a-Si<sub>0.95</sub>Zr<sub>0.05</sub>O<sub>x</sub>N<sub>y</sub> (N/(N+O) = 0.93); ML-r2SCAN+rVV10 (remark: a learned potential made the glass); Young's modulus: 240 GPa
intermetallic La<sub>9</sub>Ga<sub>12</sub>Ag<sub>15</sub>W<sub>4</sub> in Pm, monoclinic; ML-r²SCAN; estimated band-gap energy: 0.00 eV
intermetallic Ti<sub>2</sub>Cr<sub>2</sub>Sn<sub>3</sub> in C2/m, monoclinic, (201) slab; ML-r²SCAN; workfunction: 4.34 eV
graphite–WSi<sub>2</sub>N<sub>4</sub> monolayer interface; ML-r2SCAN+rVV10; unrelaxed work of separation W<sub>sep</sub>: 0.35 J/m²
FeNb/a-HfO<sub>2</sub> interface; ML-r²SCAN (remark: a learned potential made the glass); unrelaxed work of separation: 2.97 J/m²
a-Hf<sub>0.55</sub>Ti<sub>0.28</sub>Si<sub>0.1</sub>Y<sub>0.07</sub>O<sub>1.965</sub>; ML-r²SCAN (remark: a learned potential made the glass); static dielectric constant ε<sub>0</sub>: 19.0
thorium arsenide (Th<sub>2</sub>As) in I4/mcm, tetragonal; ML-r2SCAN+rVV10; G: 46.0 GPa
Ru3Mg on amorphous HfO2; ML-r²SCAN (remark: a learned potential made the glass; this method failed a lab check); gate electrode EWF: 3.62 eV
titanium gallium phosphide (TiGa<sub>31</sub>P<sub>32</sub>) in P-43m, cubic, (100) slab; ML-r2SCAN+rVV10; surface energy γ: 1.32 J/m²
calcium bismuth selenide (CaBi<sub>2</sub>Se<sub>4</sub>) in Pm, monoclinic; ML-r²SCAN; formation enthalpy: -0.96 eV per atom
LiIn<sub>4</sub>P<sub>3</sub>TeSe in P-1, triclinic, temperature: 300; ML-r2SCAN+rVV10; κ<sub>L</sub> (avg., isotopically pure, 300 K, r2SCAN-BTE): 6.6 W/(m·K)
Zr<sub>9</sub>Sb<sub>3</sub>Os<sub>10</sub>Pt<sub>2</sub> in Pm-3m, cubic; ML-r²SCAN (remark: without LO-TO splitting); ω<sub>max</sub>(Γ): 225 cm-1
a-Si<sub>0.61</sub>Bi<sub>0.23</sub>Ba<sub>0.16</sub>O<sub>1.725</sub>; ML-r2SCAN+rVV10 (remark: a learned potential made the glass); mass density ρ<sub>m</sub>: 4.46 g/cc
cesium thallium actinium bromide (CsTl<sub>2</sub>AcBr<sub>6</sub>) in R3, rhombohedral; ML-HSE; estimated band-gap energy: 4.65 eV
a-Si<sub>0.34</sub>Ge<sub>0.25</sub>Al<sub>0.22</sub>Ba<sub>0.19</sub>O<sub>1.7</sub>; ML-r2SCAN with HSE06's shift (remark: a learned potential made the glass; this method failed a lab check); estimated Tauc-plot optical bandgap: 5.44 eV
ZnTe/AlAs0.4375Sb0.5625 on GaAs0.375Sb0.625(110); ML-HSE06 with spin–orbit coupling (remark: this method failed a lab check); CBM of AlAs<sub>0.4375</sub>Sb<sub>0.5625</sub> relative to ZnTe: -0.37 eV
intermetallic LaAu<sub>2</sub>In<sub>2</sub> in P4/nmm, tetragonal, (111) slab; ML-r²SCAN; surface energy γ: 0.92 J/m²
LaYNiAl<sub>4</sub>Si<sub>2</sub> in Amm2, orthorhombic; ML-r²SCAN; estimated band-gap energy: 0.00 eV
lead tin oxide (PbSn<sub>3</sub>O<sub>8</sub>) in I-42m, tetragonal, temperature: 300 K; ML-r²SCAN; phonon thermal conductivity of the isotopically pure crystal: 6.2 W/(m·K)
Ca<sub>2</sub>C<sub>2</sub>I in P-1, triclinic; ML-r2SCAN+rVV10; estimated band-gap energy: 0.00 eV
intermetallic MnIr<sub>4</sub> in C2/m, monoclinic; ML-r²SCAN; formation enthalpy: -0.17 eV per atom
Ba2AuSb3 in Fmmm, (111) surface; ML-r2SCAN+rVV10; surface energy γ: 0.51 J/m²
yttrium lead bismuth telluride (Y<sub>3</sub>Pb<sub>3</sub>Bi<sub>6</sub>Te<sub>16</sub>) in R-3m, rhombohedral; ML-r2SCAN+rVV10; estimated band-gap energy: 0.00 eV
a-Ge<sub>41</sub>Sb<sub>28</sub>Se<sub>31</sub>; ML-r2SCAN+rVV10 (remark: a learned potential made the glass); mass density ρ<sub>m</sub>: 5.29 g/cc